compound  symmetry  system  functional  remark  result
Ga2MgF6  F-43m  -  ML-HSE06  -  predicted band gap 5.36 eV
Ti5V5Si6  Amm2  -  ML-r2SCAN  -  energy of formation -0.71 eV per atom
body-centered tetragonal indium metal  -  dilute Ru impurity  ML-r2SCAN  -  heat of solution from its element 1.27 eV
Si3Ge2O10  C2  temperature: 300  ML-r2SCAN  -  mean lattice thermal conductivity with one isotope of each element at 300 K by the Boltzmann equation in r2SCAN 4.9 W/(m K)
Ni2ZrP  P2_12_12  -  ML-r2SCAN  without LO-TO splitting  top optical phonon 375 cm⁻¹
Tl2FeCl9  C222_1  -  ML-r²SCAN+rVV10  -  energy of formation -0.88 eV per atom
a-ZrO2/crystalline Zr3ScN4 interface  -  -  ML-r2SCAN  a learned potential made the glass  unrelaxed work of separation 2.49 J/m²
In0.5Al0.5P/GaSb on GaAs0.5P0.5(001)  -  -  ML-HSE06 + SOC  this method failed a lab check  electron barrier from the first layer into the second 0.00 eV